These calculated values have been blurred a little, so none is exact

InGaZnO4 [P2/m, monoclinic], Sn-vacancy pair (SnIn–VIn), an ordered alloy by approximate DFT-HSE06 -> complex binding energy (Sn_In^1+ + V_In^3- -> (Sn_In-V_In)^2-, energy cost of separating the pair) 1.54 eV
InP, P-Sn pair (PIn–SnIn) by approximate DFT-HSE06 -> complex binding energy (P_In^1+ + Sn_In^1+ -> (P_In-Sn_In)^2+, energy cost of separating the pair) 0.05 eV
low quartz (SiO2), F-H pair (F_O–H_i) by approximate DFT-HSE06 (remark: the host may rearrange around F_O(0)) -> complex binding energy (neutral pair from neutral constituents, energy cost of separating the pair) 4.39 eV
HfO2 [Pca21], C on O's site next to Y on Hf's site by approximate DFT-HSE06 (remark: the host may rearrange around C_O–Y_Hf(+3); the host may rearrange around C_O(+4)) -> complex binding energy (C_O^4+ + Y_Hf^1- -> (C_O-Y_Hf)^3+, energy cost of separating the pair) 0.98 eV
GaN, Be-Cd pair (BeGa–CdGa) by approximate DFT-HSE06 (remark: the host may rearrange around Be_Ga–Cd_Ga(+1)) -> complex binding energy (Be_Ga^0 + Cd_Ga^1+ -> (Be_Ga-Cd_Ga)^1+, energy cost of separating the pair) 1.23 eV
HfZrO4 [Pc], F on O's site next to W on Hf's site, an ordered alloy by approximate DFT-HSE06 -> complex binding energy (F_O^1+ + W_Hf^2+ -> (F_O-W_Hf)^3+, energy cost of separating the pair) -0.1 eV
diamond cubic Si [Fd-3m], Ga on Si's site next to interstitial C by approximate DFT-HSE06 -> complex binding energy (Ga_Si^1- + C_i^1+ -> (Ga_Si-C_i)^0, energy cost of separating the pair) 0.87 eV
wurtzite AlN [P63mc], Ca on Al's site next to a vacancy of N by approximate DFT-HSE06 -> complex binding energy (Ca_Al^1- + V_N^1- -> (Ca_Al-V_N)^2-, energy cost of separating the pair) 0.76 eV
ZnO, Al-vacancy pair (AlZn–VO) by approximate DFT-HSE06 -> complex binding energy (Al_Zn^1+ + V_O^2+ -> (Al_Zn-V_O)^3+, energy cost of separating the pair) -1.12 eV
cubic Y2O3, Al-Al pair (AlY–AlY) by approximate DFT-HSE06 -> complex binding energy (Al_Y^1- + Al_Y^0 -> (Al_Y-Al_Y)^1-, energy cost of separating the pair) 0.66 eV
baddeleyite (ZrO2), Ga-La pair (GaZr–LaZr) by approximate DFT-HSE06 (remark: the host may rearrange around Ga_Zr–La_Zr(0)) -> complex binding energy (Ga_Zr^0 + La_Zr^0 -> (Ga_Zr-La_Zr)^0, energy cost of separating the pair) 2.05 eV
rhombohedral perovskite LaAlO3, Sr-Sr pair (SrLa–SrLa) by approximate DFT-HSE06 -> complex binding energy (Fermi energy at the conduction band edge, energy cost of separating the pair) 0.2 eV
4H-SiC, Al-C pair (AlSi–CSi) by approximate DFT-HSE06 -> complex binding energy (Fermi energy at the conduction band edge, energy cost of separating the pair) 0.09 eV
β-Si3N4 [P63/m, hexagonal], Si-Ti pair (SiN–TiSi) by approximate DFT-HSE06 -> complex binding energy (Si_N^2+ + Ti_Si^0 -> (Si_N-Ti_Si)^2+, energy cost of separating the pair) 1.91 eV
diamond (C), As-As pair (AsC–AsC) by approximate DFT-HSE06 (remark: As_C–As_C(-1) has rearranged away from the named sites; the host may rearrange around As_C–As_C(-1); As_C–As_C(-1) may not be converged) -> complex binding energy (Fermi energy at the conduction band edge, energy cost of separating the pair) 2.14 eV
theta-Al2O3, Ga-vacancy pair (GaAl–VAl) by approximate DFT-HSE06 -> complex binding energy (Ga_Al^0 + V_Al^2- -> (Ga_Al-V_Al)^2-, energy cost of separating the pair) -0.09 eV
2H-MoS2, C-Ti pair (CS–TiMo) by approximate DFT-HSE06 -> complex binding energy (C_S^0 + Ti_Mo^0 -> (C_S-Ti_Mo)^0, energy cost of separating the pair) 0.4 eV
GaAs, Cu-Zn pair (CuGa–ZnGa) by approximate DFT-HSE06 -> complex binding energy (Cu_Ga^0 + Zn_Ga^1- -> (Cu_Ga-Zn_Ga)^1-, energy cost of separating the pair) 0.36 eV
beta-Ga2O3 [C2/m], N on O's site next to a vacancy of Ga by approximate DFT-HSE06 (remark: N_O–v_Ga(-4) may not be converged; N_O–v_Ga can rearrange into a lower defect; v_Ga can rearrange into a lower defect) -> complex binding energy (N_O^1- + V_Ga^3- -> (N_O-V_Ga)^4-, energy cost of separating the pair) -0.91 eV
MgO, N-N pair (NO–NO) by approximate DFT-HSE06 -> complex binding energy (N_O^1+ + N_O^2+ -> (N_O-N_O)^3+, energy cost of separating the pair) 4.18 eV
zircon-type ZrSiO4, oxygen–silicon divacancy (VO–VSi) by approximate DFT-HSE06 (remark: the host may rearrange around v_O–v_Si(+1); v_O–v_Si can rearrange into a lower defect; the host may rearrange around v_Si(-1); v_Si can rearrange into a lower defect) -> complex binding energy (V_O^2+ + V_Si^1- -> (V_O-V_Si)^1+, energy cost of separating the pair) 3.58 eV
zircon-type HfSiO4, P-Ti pair (PSi–TiHf) by approximate DFT-HSE06 -> complex binding energy (neutral pair from neutral constituents, energy cost of separating the pair) 3.67 eV
2H-WS2 [P63/mmc], O on S's site next to a vacancy of W by approximate DFT-HSE06 -> complex binding energy (O_S^0 + V_W^2- -> (O_S-V_W)^2-, energy cost of separating the pair) 0.21 eV
c-In2O3, Ge-Mg pair (GeIn–MgIn) by approximate DFT-HSE06 -> complex binding energy (Ge_In^1+ + Mg_In^1- -> (Ge_In-Mg_In)^0, energy cost of separating the pair) 0.45 eV
A-La2O3, F-Ge pair (FO–GeLa) by approximate DFT-HSE06 -> complex binding energy (F_O^1+ + Ge_La^1- -> (F_O-Ge_La)^0, energy cost of separating the pair) 0.64 eV
h-BN [P63/mmc, hexagonal], B-Mg pair (BN–MgB) by approximate DFT-HSE06 (remark: B_N–Mg_B(-3) has rearranged away from the named sites; B_N–Mg_B(-3) may not be converged) -> complex binding energy (B_N^2- + Mg_B^1- -> (B_N-Mg_B)^3-, energy cost of separating the pair) 0.19 eV
hexagonal GeO2, N-Y pair (NO–YGe) by approximate DFT-HSE06 (remark: N_O–Y_Ge(+3) can rearrange into a lower defect; N_O–Y_Ge(+3) may not be converged; N_O–Y_Ge can rearrange into a lower defect; a lower state of N_O–Y_Ge(+3) may be missing; the host may rearrange around N_O(+2); Y_Ge can rearrange into a lower defect; the host may rearrange around Y_Ge(+2); a lower state of Y_Ge(+2) may be missing) -> complex binding energy (Fermi level at the host's own trapped hole's level, energy cost of separating the pair) 1.85 eV
sinoite (Si2N2O), F-vacancy pair (FO–VSi) by approximate DFT-HSE06 (remark: F_O–v_Si(-3) may not be converged; the host may rearrange around v_Si(-2); v_Si can rearrange into a lower defect) -> complex binding energy (F_O^1- + V_Si^2- -> (F_O-V_Si)^3-, energy cost of separating the pair) 4.96 eV